# A fitted model's guesses for materials that may not exist (not calculations)

crystal; symmetry; theory; average electron effective mass [m_0]
K2TlRbCl6; No. 146; ML-r2SCAN+rVV10; 1.60
LiCu3S2; No. 72; ML-DFT-r2SCAN; 0.40
Ti2Bi4S5O5; No. 73; ML-r2SCAN+rVV10; 0.61
Rb3Zr2ZnCu2F13; No. 176; ML-DFT-r2SCAN; 1.05
Mg2Ge3O8; No. 166; ML-DFT-r2SCAN; 0.35
BaAgBiTe3; No. 11; ML-r2SCAN+rVV10; 0.30
K2RuONCl5; No. 62; ML-DFT-r2SCAN; 6.0
BeSnN2; No. 156; ML-r2SCAN+rVV10; 0.30